| formula | method | remark | work of separation [J/m²] |
|---|---|---|---|
| alumina(100) (β-gallia structure) with a potassium(110) overlayer | ML-r2SCAN+rVV10 | this method failed a lab check | 0.2 |